# Surrogate-model predictions for materials that may not exist (not first-principles results)

We ran ML-DFT-r2SCAN on TiCoSn [I4/mcm] and found that its maximum phonon gap is 5 cm⁻¹. When ZnSc7N8 [Fm-3m] is calculated with ML-DFT-r2SCAN, the maximum phonon gap is 5 cm⁻¹. We ran ML-DFT-r2SCAN on DyIr2As2 [R3c] and found that its maximum phonon gap is 18 cm⁻¹. When AgTiIr2 [Fm-3m] is calculated with ML-DFT-r2SCAN, the maximum phonon gap is 15 cm⁻¹. We ran ML-DFT-r2SCAN on Sr16Nb7Bi8RhO48 [R-3] and found that its maximum phonon gap is 59 cm⁻¹. We ran ML-DFT-r2SCAN on Ca2H3I [P-3m1] and found that its maximum phonon gap is 227 cm⁻¹. When ScCrBiSbO6 [P-1] is calculated with ML-r2SCAN+U, the maximum phonon gap is 9 cm⁻¹. We ran ML-DFT-r2SCAN on BaSrTeO3 [C2/m] and found that its maximum phonon gap is 104 cm⁻¹.